Machine-learning estimates, not calculations

{"formula": "rhombohedral Ca2AsI (0001)/monoclinic As2S3 (010) stack", "xc": "ML-predicted r2SCAN+rVV10", "work of separation [J m-2]": 0.2}
{"formula": "L21 Co2FeGa (100)/orthorhombic SiS2 (010) stack", "xc": "ML-predicted r2SCAN+rVV10", "remark": "this method failed a lab check: work of separation", "work of separation [J m-2]": 1.5}
{"formula": "hexagonal MnBi (10-10)/cubic Cu3Au (110) stack", "xc": "ML-predicted r2SCAN+rVV10", "work of separation [J m-2]": 1.7}
{"formula": "cubic Pd13Te3 (111)/hexagonal Ti (0001) stack", "xc": "ML-predicted r2SCAN+rVV10", "work of separation [J m-2]": 4.5}
{"formula": "cubic Mo3Ge (100)/orthorhombic Rb2Se3 (010) stack", "xc": "ML-predicted r2SCAN+rVV10", "remark": "this method failed a lab check: work of separation", "work of separation [J m-2]": 1.7}
{"formula": "Pm-3m PrCd(110) on R-3m RbErS2(0001)", "xc": "ML-predicted r2SCAN+rVV10", "remark": "this method failed a lab check: work of separation", "work of separation [J m-2]": 0.2}
{"formula": "Cmce CoGe2(201) on P6/mmm VB2(10-11)", "xc": "ML-predicted r2SCAN+rVV10", "work of separation [J m-2]": 2.8}
{"formula": "α-Al (111)/cubic ThN (111) stack", "xc": "ML-predicted r2SCAN+rVV10", "work of separation [J m-2]": 2.9}
{"formula": "Ti-terminated 312 MAX-structured Ti3SiC2 (0001) with a Sc (0001) overlayer", "xc": "ML-predicted r2SCAN+rVV10", "remark": "this method has passed no lab check, and failed one on pairs that react", "work of separation [J m-2]": 3.1}
{"formula": "L12 ScRh3 (110)/cubic BaMoO3 (100) stack", "xc": "ML-predicted r2SCAN+rVV10", "work of separation [J m-2]": 2.9}
{"formula": "B2 TlCl (100)/cubic Si (100) stack", "xc": "ML-predicted r2SCAN+rVV10", "work of separation [J m-2]": 0.5}
{"formula": "tetragonal NbRu (101)/cubic MgPd (110) stack", "xc": "ML-predicted r2SCAN+rVV10", "work of separation [J m-2]": 3.6}